# Predictions of a model fitted to DFT for known or invented materials (not calculations)

Crystal & Symmetry & Functional & Total (electronic + ionic) dielectric constant \\
\hline
Li4SiO4 (lithium orthosilicate) & Cmcm & ML-r²SCAN & 6.6 \\
Bi2InO4F & P2_1 & ML-r²SCAN & 28.0 \\
AlBO3 & C2/m & ML-r²SCAN, with HSE06's ε∞ & 7.5 \\
BSeBr & R3m & ML-r²SCAN and r²SCAN+rVV10 & 5.94 \\
RbCrS2 & R-3m & ML-r²SCAN & 10.1 \\
Ga4Ge3SiSe4 & P-1 & ML-r²SCAN & 11.7 \\
SrSi6N8 & Imm2 & ML-r²SCAN & 12.4 \\
LaZr3F15 & R3m & ML-r²SCAN & 10.2 \\
Al2GeO5 & P42/m & ML-PBE0 & 7.8 \\
NaAl2O2N & P6_3/mmc & ML-r²SCAN and HSE06 & 9.4 \\
MgRu2O6 & P4_2/mnm & ML-PBEsol+U & 31.3 \\
ErNi2ScO5 & Pmc2_1 & ML-r²SCAN and HSE06 & 16.6 \\
CsCoCl3 (cesium cobalt trichloride) & P6_3/mmc & ML-r²SCAN+U+rVV10 and HSE06 & 6.39 \\
Si(SO4)2 & C2/c & ML-r²SCAN and r²SCAN+rVV10 & 4.14 \\
K4Na6Zr5O15 & R-3 & ML-r²SCAN & 13.2 \\
PbIn2O4 & Fd-3m & ML-r²SCAN & 15.4 \\
SrB2S3O13 & Pnma & ML-r²SCAN & 5.76 \\
BaMg2As2 & I4/mmm & ML-r²SCAN and r²SCAN+rVV10 & 19.6 \\
CdAs2 (cadmium diarsenide) & Aea2 & ML-r²SCAN and r²SCAN+rVV10 & 13.5 \\
ScInIrO6 & Cmmm & ML-r²SCAN and HSE06 & 25.0 \\
Sr3Ca2Cu5Cl20 & Pnna & ML-r²SCAN and r²SCAN+rVV10 & 7.9 \\
Ba6Al2W3O18 & R-3m & ML-r²SCAN & 22.3 \\
Lu4Be3O9 & P21/c & ML-r²SCAN & 13.4 \\
Zn5O4S & Cmc2_1 & ML-r²SCAN & 9.2 \\
Mg2MnFeSn2O8 & C2/c & ML-r²SCAN+U and HSE06 & 9.9 \\
TlCs(NO4)(OH) & P21/m & ML-r²SCAN+rVV10 and HSE06 & 7.7 \\
FrLiMgTe2 & I-4m2 & ML-r²SCAN & 8.5 \\
BaCu2GeS4 & Pm & ML-r²SCAN and r²SCAN+rVV10 & 10.9 \\
NaH2BO4·H2O & P2_1/m & ML-r²SCAN and r²SCAN+rVV10 & 5.20 \\
Sr2Bi2O2Se3 & C2/m & ML-r²SCAN & 45.6 \\
Tl3AsS3 & R3m & ML-r²SCAN & 23.6 \\
Ge2SiO4 & I-42d & ML-r²SCANh & 9.2 \\